FeON (2L) was studied in ML-r2SCAN+rVV10 (remark: this method failed a lab check), where its W_sep equals 0.454 J/m².

Within ML-r2SCAN+rVV10, Li2WS4 (2L) (remark: this method failed a lab check) is found to have a W_sep of 0.179 J/m².